Predictions of a model fitted to DFT for known or invented materials (not simulated directly).

compound; symmetry; case; method; defect formation energy [eV]
NbGeSb; P4/nmm; neutral Nb monovacancy (V(Nb)), Nb-rich limit; ML-r²SCAN; 2.61
Co7Fe; Fm-3m; neutral Fe monovacancy (V(Fe)), Fe-rich limit; ML-r²SCAN; 1.93
HgLaSr10O9; Pm-3m; neutral O monovacancy (V(O)), O-rich limit; ML-r²SCAN; 6.71
AlGe3; Pm-3m; neutral Ge vacancy, Ge-rich; ML-r²SCAN; -0.13